Estimated by a model fitted to DFT

Task: estimate the ML-estimated r²SCAN+rVV10 result for P4/mmm TaRu(101) on P3121 Te(10-10) (remark: this method failed a lab check: work of separation).
Answer: work of separation 2.82 J/m²

Q: What does ML-estimated r²SCAN+rVV10 give for tetragonal CuAu (001)/monoclinic molybdenum dioxide (100)?
A: The work of separation is 1.89 J/m².

Q: What does ML-estimated r²SCAN+rVV10 give for cubic molybdenum (110)/cubic actinium (111)?
A: The work of separation is 2.85 J/m².

Q: What does ML-estimated r²SCAN+rVV10 give for rhombohedral strontium cyanamide (01-12)/orthorhombic Ca3VN3 (001)?
A: The work of separation is 1.01 J/m².

Task: estimate the ML-estimated r²SCAN+rVV10 result for trigonal titanium diselenide (0001)/cubic aluminum phosphide (111)B (remark: this method failed a lab check: work of separation).
Answer: work of separation 0.19 J/m²

Q: What does ML-estimated r²SCAN+rVV10 give for Fm-3m NaCl(100) on I-4m2 KGa3(112)?
A: The work of separation is 0.28 J/m².

Q: What does ML-estimated r²SCAN+rVV10 give for the hafnium (0001)–nickel disilicide (110) interface (remark: this method has passed no lab check, and failed one on pairs that react)?
A: The work of separation is 4.04 J/m².

Task: estimate the ML-estimated r²SCAN+rVV10 result for hexagonal Sc5Ge3 (10-10)/cubic Co2FeAl (110).
Answer: work of separation 3.55 J/m²

Q: What does ML-estimated r²SCAN+rVV10 give for tetragonal Ta3B2 (100)/tetragonal titanium aluminide (001)?
A: The work of separation is 5 J/m².

Task: estimate the ML-estimated r²SCAN+rVV10 result for F-43m CdTe(100) on I4/mmm Sr4As2O(001).
Answer: work of separation 0.79 J/m²

Task: estimate the ML-estimated r²SCAN+rVV10 result for monoclinic Hf2Te (001)/cubic FeNi3 (100).
Answer: work of separation 2.41 J/m²

Task: estimate the ML-estimated r²SCAN+rVV10 result for Pmmn TaNi3(001) on P4mm PbTiO3(100) (remark: this method failed a lab check: work of separation).
Answer: work of separation 1.86 J/m²